Neural-network predictions for real and hypothetical materials (not first-principles results)

With ML-r2SCAN+rVV10 with HSE06 band edges, we obtain for the Ti2CCl2/monolayer WS2 contact (remark: this method failed a lab check) a φBn of 0.9 eV.

With ML-r2SCAN+rVV10 with HSE06 band edges, we obtain for monolayer SnS on Bi(01-12) (remark: this method failed a lab check) a φBn of 1.0 eV.

With ML-r2SCAN+rVV10 with HSE06 band edges, we obtain for the Re(0001)/monolayer ZrNCl contact (remark: this method failed a lab check) a φBn of 0.1 eV.

With ML-r2SCAN+rVV10 with HSE06 band edges, we obtain for the VTe2/monolayer WSSe (S side down) contact (remark: this method failed a lab check) a φBn of 0.8 eV.